Surrogate-model predictions

crystal, theory, remark, work of separation [J/m²]
film of cubic YB12(111) on cubic ScPt(111), ML-r²SCAN+rVV10, -, 4.1
film of TaN(10-11) (P-6m2) on CaCu5-type YCo5(10-10), ML-r²SCAN+rVV10, -, 4.7
film of Heusler Co2FeSi(110) on α2-Ti3Al(0001), ML-r²SCAN+rVV10, -, 4.4
Fm-3m NiSi2(111) on P63/mmc Ru(10-10), ML-r²SCAN+rVV10, -, 4
film of cubic RbBr(100) on rock-salt MgO(100), ML-r²SCAN+rVV10, -, 0.3
film of tetragonal CuGaSe2(103) on stannite Ag2ZnSnS4(103), ML-r²SCAN+rVV10, -, 1.4
film of tetragonal CoPt(001) on trigonal BaMg2As2(0001), ML-r²SCAN+rVV10, this method failed a lab check: work of separation, 2.3
film of cubic HfRu(100) on hexagonal K3Bi(0001), ML-r²SCAN+rVV10, this method failed a lab check: work of separation, 1.3
Cmcm ZrSi2(010) on Immm Nb3B4(001), ML-r²SCAN+rVV10, -, 4.3
Ama2 Sr2SnS4(100) on F-43m TiNiSn(110), ML-r²SCAN+rVV10, -, 1.5
Fm-3m Co2MnGa(100) on I-42d AgAlSe2(101), ML-r²SCAN+rVV10, this method failed a lab check: work of separation, 1.9
film of L21 Co2FeAl(110) on trigonal GeO2(10-10), ML-r²SCAN+rVV10, this method failed a lab check: work of separation, 2.6
film of scheelite-type SrZnF4(001) on hexagonal GaN(10-10), ML-r²SCAN+rVV10, -, 1.4
film of pyrite-type PdSb2(100) on cubic Mg2Ge(110), ML-r²SCAN+rVV10, this method failed a lab check: work of separation, 1.2
film of D03 Fe3Si(100) on orthorhombic CoGe2(111), ML-r²SCAN+rVV10, -, 3.9
film of tetragonal SrCu2O2(100) on trigonal MgO2H2(0001), ML-r²SCAN+rVV10, -, 0.6
film of orthorhombic ZrGe2(001) on loellingite FeAs2(010), ML-r²SCAN+rVV10, this method failed a lab check: work of separation, 1.6
film of orthorhombic LaRh(010) on orthorhombic SrNbO3(010), ML-r²SCAN+rVV10, -, 2.8
film of orthorhombic Zr3AlN(001) on tetragonal V3B2(201), ML-r²SCAN+rVV10, -, 3.8
film of hexagonal AgCoO2(0001) on rock-salt KI(110), ML-r²SCAN+rVV10, -, 0.8
film of hexagonal Hf(0001) on orthorhombic PtSi(100), ML-r²SCAN+rVV10, -, 4.2
film of fcc Rh(100) on cubic HfB12(100), ML-r²SCAN+rVV10, -, 5.8
film of bcc Cs(110) on trigonal BaMg2As2(0001), ML-r²SCAN+rVV10, this method failed a lab check: work of separation, 0.3
I4/mcm TiSb2(101) on P4/mmm CuAu(101), ML-r²SCAN+rVV10, -, 1.9